Machine-learning estimates, not calculations

* HfZrO4 (Pc), vacancy of Zr next to interstitial N, an ordered alloy: ML-estimated HSE06 binding energy Eb for (v(Zr)–N(i))⁻² formed from v(Zr)⁻⁴ + N(i)⁺² (positive means attraction) 3.75 eV
* 4H-SiC (P63mc), interstitial Cr next to interstitial O: estimated HSE06 binding energy Eb for (Cr(i)–O(i))⁺² formed from Cr(i)⁺² + O(i)⁰ (positive means attraction) 1.4 eV
* zinc blende GaAs (F-43m), calcium at the gallium position paired with carbon at the arsenic position: surrogate HSE06 binding energy Eb for (C(As)–Ca(Ga))⁻² formed from C(As)⁻¹ + Ca(Ga)⁻¹ (positive means attraction) -0.04 eV
* HfSiO4 (I4_1/amd), sodium at the silicon position paired with beryllium at the hafnium position: ML-predicted HSE06 binding energy Eb for (Be(Hf)–Na(Si))⁻² formed from Be(Hf)⁻² + Na(Si)⁰ (positive means attraction) 2.01 eV